Approximate values from a learned model for known or invented materials.

| formula | symmetry | functional | result |
|---|---|---|---|
| Ca2YAg3 | I4/mmm | ML-r2SCAN | reflectivity for light of wavelength 633 nm 58.6 % |
| Mg₄BeS₅ | I4̄ | ML-r²SCAN+rVV10 and HSE06 | maximum squared thickness-shear coupling factor 3.0 % |